Machine-learning estimates, not calculations

Task: estimate the ML-predicted r2SCAN+rVV10 result for a trigonal Mg<sub>3</sub>Sb<sub>2</sub>(01-11)/trigonal BaMg<sub>2</sub>Bi<sub>2</sub>(0001) junction.
Answer: ideal work of separation 0.59 J/m2

Q: What does ML-predicted r2SCAN+rVV10 give for an orthorhombic Ir<sub>2</sub>Si(100)/monoclinic NbAs<sub>2</sub>(20-1) junction?
A: The ideal work of separation is 3.1 J/m2.

Task: estimate the ML-predicted r2SCAN+rVV10 result for an orthorhombic V<sub>3</sub>B<sub>4</sub>(112)/tetragonal Zr<sub>2</sub>Ni(211) junction.
Answer: ideal work of separation 4.43 J/m2

Task: estimate the ML-predicted r2SCAN+rVV10 result for a tetragonal Si<sub>3</sub>Ge(112) [diamond structure (110)]/cubic TbNiSb(110) junction.
Answer: ideal work of separation 2.09 J/m2

Task: estimate the ML-predicted r2SCAN+rVV10 result for Pm-3m ZrIr3(100) on Cm InGa3N4(010) [wurtzite (11-20)] (remark: this method failed a lab check: work of separation).
Answer: ideal work of separation 3.9 J/m2

Q: What does ML-predicted r2SCAN+rVV10 give for a B1 MgO(100)/tetragonal Ba<sub>2</sub>SnO<sub>4</sub>(001) junction?
A: The ideal work of separation is 0.79 J/m2.

Task: estimate the ML-predicted r2SCAN+rVV10 result for a hexagonal MoTe<sub>2</sub>(0001)/cubic Mg<sub>2</sub>Sn(111) junction.
Answer: ideal work of separation 0.46 J/m2

Q: What does ML-predicted r2SCAN+rVV10 give for an antifluorite Ir<sub>2</sub>P(100)/monoclinic HfTe<sub>3</sub>(001) junction?
A: The ideal work of separation is 2.11 J/m2.